1. SnRh₄Mg₂La in R3̄m, #166: ML-r2SCAN bulk modulus K 119 GPa
2. ordered Zr₂BiAs₀.₅P₀.₅ in P3̄m1, #164: ML-r2SCAN bulk modulus K 111 GPa